Estimates for ideal, clean interfaces

{"compound": "La (111) bonded to LaScO3 (100)", "method": "surrogate r2SCAN+rVV10", "remark": "this method failed a lab check: a work of adhesion's change between two substrates", "ideal work of separation [J/m2]": 1.6}
{"compound": "NbPd3 (101) on LaNi2 (111)", "method": "surrogate r2SCAN+rVV10", "ideal work of separation [J/m2]": 3.3}
{"compound": "TiN (100) on PaAs2 (001)", "method": "surrogate r2SCAN+rVV10", "ideal work of separation [J/m2]": 0.9}
{"compound": "KZnF3 (100) on Ca3PN (100)", "method": "surrogate r2SCAN+rVV10", "ideal work of separation [J/m2]": 2}
{"compound": "MoSi2 (110) on In (110)", "method": "surrogate r2SCAN+rVV10", "ideal work of separation [J/m2]": 1.7}
{"compound": "VRh3 (111) on SnS2 (0001)", "method": "surrogate r2SCAN+rVV10", "remark": "this method failed a lab check: work of separation", "ideal work of separation [J/m2]": 2.2}
{"compound": "Mo3Ge (100) on NbP (001)", "method": "surrogate r2SCAN+rVV10", "ideal work of separation [J/m2]": 5.1}
{"compound": "Pnnm CrB4(100) on I41/a BaWO4(101)", "method": "surrogate r2SCAN+rVV10", "remark": "this method failed a lab check: work of separation", "ideal work of separation [J/m2]": 1.6}
{"compound": "Pn-3m SiC2N4(100) on Fm-3m PbS(100)", "method": "surrogate r2SCAN+rVV10", "ideal work of separation [J/m2]": 0.5}
{"compound": "Pb (111) bonded to MoSi2 (110)", "method": "surrogate r2SCAN+rVV10", "remark": "this method has passed no lab check, and failed one on pairs that react", "ideal work of separation [J/m2]": 1.4}
{"compound": "PrHg (110) on K (110)", "method": "surrogate r2SCAN+rVV10", "ideal work of separation [J/m2]": 0.7}
{"compound": "Sn (100) bonded to AlF3 (10−10)", "method": "surrogate r2SCAN+rVV10", "remark": "this method failed a lab check: a work of adhesion's change between two substrates", "ideal work of separation [J/m2]": 0.2}